ML-GW (G0W0 from r2SCAN) predicts that Sr$_{2}$Sn [Pnma, no. 62] has an estimated band gap of 0.8 eV.
ML-HSE06 predicts that CaCdF$_{4}$ [I4$_{1}$/amd, no. 141] has an estimated band gap of 6.6 eV.
ML-GW (G0W0 from r2SCAN) predicts that C$_{8}$H$_{5}$FeNO$_{2}$S [P$\bar{1}$, no. 2] has an estimated band gap of 4.2 eV.
ML-HSE06 gives AgTaO$_{2}$(SO$_{3}$) [Pbcm, no. 57] an estimated band gap of 3.5 eV.
ML-HSE06 gives langbeinite-type Rb$_{2}$Mg$_{2}$W$_{3}$O$_{12}$ an estimated band gap of 6.4 eV.
ML-HSE06 predicts that Nb$_{2}$H$_{5}$C$_{8}$Cl$_{9}$F$_{2}$ [R3, no. 146] has an estimated band gap of 2.9 eV.
ML-HSE06 gives Sr(NO3)2 [Fdd2] an estimated band gap of 5.6 eV.
ML-HSE06 gives CuMg$_{2}$Ta$_{2}$O$_{8}$ [C2/c, no. 15] an estimated band gap of 3.7 eV.
ML-HSE06 gives Sc6Mn2FeSi3Ge3 [Cc] an estimated band gap of 0.0 eV.
ML-HSE06 gives Mn$_{2}$H$_{6}$C$_{3}$O$_{9}$ [P2$_{1}$/c, no. 14] an estimated band gap of 4.8 eV.
ML-HSE06 predicts that MoS [R$\bar{3}$m, no. 166] has an estimated band gap of 0.0 eV.
ML-HSE06 gives RaGeO3 [R3m] an estimated band gap of 3.4 eV.
ML-HSE06 predicts that K$_{3}$TaSe$_{4}$ [Pnma, no. 62] has an estimated band gap of 3.1 eV.
ML-HSE06 predicts that ZrRh2Si2 [F-43m] has an estimated band gap of 0.0 eV.
ML-HSE06 predicts that C$_{8}$H$_{20}$AsN$_{3}$ [P$\bar{1}$, no. 2] has an estimated band gap of 4.3 eV.
ML-HSE06 predicts that Ca$_{2}$GaSbO$_{6}$ [Fm$\bar{3}$m, no. 225] has an estimated band gap of 3.7 eV.
ML-HSE06 predicts that MgMo$_{2}$N$_{6}$ [P2$_{1}$/c, no. 14] has an estimated band gap of 0.8 eV.
ML-HSE06 gives Na$_{2}$CaYGeAu$_{2}$ [F$\bar{4}$3m, no. 216] an estimated band gap of 0.0 eV.
ML-HSE06 predicts that RbHf$_{4}$Mg$_{2}$ZnPO$_{14}$ [C2, no. 5] has an estimated band gap of 5.5 eV.
an ML model of an optimally tuned hybrid with spin-orbit coupling predicts that AgMg$_{2}$InSe$_{4}$ [I$\bar{4}$2m, no. 121] has an estimated band gap of 2.8 eV.
ML-HSE06 predicts that Ti$_{2}$VIr [Fm$\bar{3}$m, no. 225] has an estimated band gap of 0.0 eV.
ML-HSE06 gives CaAl$_{4}$Te$_{7}$ [Pmn2$_{1}$, no. 31] an estimated band gap of 2.6 eV.
ML-HSE06 predicts that CrHf$_{3}$O$_{8}$ [R$\bar{3}$m, no. 166] has an estimated band gap of 1.5 eV.
ML-HSE06 predicts that ordered Mg$_{0.5}$Cd$_{0.5}$Se [Cm, no. 8] has an estimated band gap of 2.5 eV.